BrISZr (space group C2/c) by ML-r2SCAN+rVV10 => DOS effective mass m*_DOS (holes) 2.21 m0
MgNiIn4 (space group Cmcm) by ML-DFT (r2SCAN) => interband contribution to ε2 at 1 eV 56
BiSbSe4 (space group P2_1) by ML-r2SCAN+rVV10 shifted to the HSE06 gap => optical anisotropy Δn (589 nm) 0.84
Fe4ScW (space group F-43m) by ML-DFT (r2SCAN) => real part of the dielectric constant at a wavelength of 633 nm 0.6
Al2BaPt2 (space group P4/nmm) by ML-DFT (r2SCAN) => reflectivity (450 nm) 48.3 %
Ba5Mg3Zn5Cu2S15 (space group P21), at 300 K by ML-DFT (r2SCAN) => median phonon mean free path for heat conduction 31.9 nm
B3Fe4O21 (space group Cmm2) by ML-r2SCAN+U => energy separation to the next valence band of the same spin 0.012 eV
HSeO3F (space group P212121) by ML-r2SCAN+rVV10 shifted to the HSE06 gap => Abbe value 47.1